Rough figures, taken from calculations and perturbed at random

GaN, nearest-neighbor In_Ga–Ge_Ga pair by approximate hybrid DFT (HSE06) -> association energy for neutral defects (positive if bound) 0.28 eV
α-quartz SiO2, Al interstitial migration, charge state +1 by approximate hybrid DFT (HSE06) -> migration energy along [0 0 1] 1.12 eV
zinc-blende ZnSe (F-43m), Al on Zn's site next to Cl on Se's site by approximate hybrid DFT (HSE06) -> association energy for (Al_Zn–Cl_Se)[2+] formed from Al_Zn[+] + Cl_Se[+] (positive if bound) -0.25 eV
diamond-cubic C, N interstitial migration, charge state 0, unpaired electrons: 1 by approximate DFT (r2SCAN) -> energy barrier for three-dimensional migration 1.99 eV
4H-SiC (P63mc), B on C's site next to interstitial F by approximate hybrid DFT (HSE06) -> association energy for (B_C–F_i)[0] formed from B_C[-] + F_i[+] (positive if bound) 1.88 eV
ordered Hf0.5Zr0.5O2 (Pc), nearest-neighbor La_Hf–Al_Hf pair, ordered alloy by approximate hybrid DFT (HSE06) (remark: the host may rearrange around Al_Hf–La_Hf(0)) -> trap level Et − Ev (0/2-) 1.79 eV
c-In2O3, nearest-neighbor Zr_In–N_O pair by approximate hybrid DFT (HSE06) (remark: N_O–Zr_In(+5) may not be converged; N_O–Zr_In(+3) has rearranged away from the named sites) -> trap depth Ec − Et (5+/3+) 2.12 eV
AlN, nearest-neighbor V_N–Ge_Al pair by approximate hybrid DFT (HSE06) (remark: Ge_Al–v_N(+4) may not be converged; at or just beyond a band edge in HSE06) -> trap level Et − Ev (4+/3+) 0.33 eV